Sn5Cu2Te (I4/mcm), V_Cu^0, in the copper-rich limit / ML-r²SCAN / formation enthalpy 0.09 eV
Sc4NiS14 (P4/mnc) / ML-r²SCAN / incompressibility 65 GPa
ScAl9Zn2Ir2Rh3 (P-3m1) / ML-r²SCAN / incompressibility 151 GPa
glassy Mg-Zr-P-Ba-O (cation ratio Mg:Zr:P:Ba = 65:16:14:5) / ML-r2SCAN+rVV10 (remark: a learned potential made the glass) / density (d) 3.65 g cm⁻³
bilayer SrBi2Se4 / ML-r2SCAN+rVV10 (remark: this method failed a lab check) / work of separation W_sep 0.290 J m-2
amorphous Se-Ge-Si (18 at.% Ge and 16 at.% Si, balance Se) / ML-r2SCAN+D3 (remark: a learned potential made the glass) / formation energy per atom -0.28 eV per atom
KBiSCl2 (Cmcm), K_Bi, Δμ at the growth limit of lowest defect ΔHf / ML-r2SCAN with HSE06 band edges (remark: further charges may be stable) / formation energy (EF = Eg/2) 1.04 eV
Lu5Si3/silicon(001) Schottky contact, with Hf segregated at the interface / ML-r²SCAN / interface energy E_int 0.72 J m-2
Cu3Se2/AlGaAs2(001) Schottky contact / ML-r2SCAN with HSE06 band edges (remark: this method failed a lab check) / φBn 1.18 eV
BeSnSb2(110) surface (I-42d), from the bulk band edges / ML-r2SCAN+rVV10 / ionization potential 4.70 eV
ordered Ga0.5Al0.5P (P-4m2), Si_Ga / ML-HSE06 (remark: further charges may be stable) / donor level (+/0) above Ev 2.22 eV
amorphous As-Se-Ga-Ge (39 at.% Se, 11 at.% Ga and 7 at.% Ge, balance As) / ML-r2SCAN+D3 (remark: a learned potential made the glass) / formation energy per atom -0.13 eV per atom